Estimates from a network trained on simulations (not simulated directly).

Calculations on a Be-site vacancy (VBe) in Mg2Be5Te3Se4 in C2/c, no. 15 with ML-HSE06 (remark: further charges may be stable) yield a (+1/0) charge transition level above the VBM of 0.19 eV.